Properties predicted by machine learning for materials that may not exist (not calculations)

Crystal, Symmetry, Case, Theory, Remark, Result
Ru6PdNiAl6Nb14, R3m, -, ML-r²SCAN, -, spin polarisation at Fermi level 6 %
La2Ir9Al16, Immm, -, ML-r²SCAN, -, permittivity at 633 nm (ε1) 2
amorphous Fe29N44H22C5 at 2.401 g/cm³, -, -, ML-r2SCAN+rVV10, a learned potential made the glass; the potential biases the coordination, mean coordination 4
Ga2AuNiLa, Pnnm, -, ML-r²SCAN, -, elastic constant (C33) 144 GPa
PaGaMoO6, P42nm, -, ML-r2SCAN+U, -, minimum lattice thermal conductivity 1.4 W/(m K)
Rh10Ni3CuZn2, C2/m, -, ML-r²SCAN, -, Debye temperature 420 K
FeMoZr, Amm2, -, ML-r²SCAN, -, highest plasma frequency 2.4 eV
ScAgF4, I41md, -, ML-r²SCAN, -, r2SCAN gap without the coupling 3.0 eV
CuAu(101) on BN(110) (zinc blende structure), -, -, ML-r2SCAN+rVV10, this method failed a lab check, contact angle 110 degrees
Pd5Ni2Ti4Hf4, F-43m, neutral Ni vacancy, ML-r²SCAN, -, change of the net moment by a vacancy 0.00 μB
Cu3Pd2, P21/m, -, ML-r²SCAN, -, lead of parallel spins over the best other order 0 meV per magnetic atom
Co3Zr2Sc2, Cm, -, ML-r²SCAN, -, interband ε2 (1.25 eV) 32
TiErP, P4/nmm, -, ML-r²SCAN, -, resistivity times mean free path along best axis 15 ×10⁻¹⁶ Ω m²
RbSmSe2(10-14) (R-3m)/PbBi2S4(001) (Pnma) interface, -, -, ML-r2SCAN+rVV10 with HSE06 band edges, 4f levels left out, conduction offset (film less substrate) 1.6 eV
Ni2Sr, Fd-3m, -, ML-r²SCAN, -, sunlight absorbed by an opaque piece 42 %
Cu9La3Ra6Se20, Pmmm, -, ML-r²SCAN, -, net moment 0.00 μB/atom